Approximate values from a learned model for materials that may not exist (not calculations)

When 3R-Ni<sub>19</sub>Pr<sub>5</sub> is calculated with ML-DFT (r2SCAN), the sunlight absorbed by an opaque piece is 38 %.
We ran ML-DFT (r2SCAN) on InO<sub>3</sub>Ru (space group R3m) (at 300 K) and found that its frequency below which heat is carried (90%) is 170 cm-1.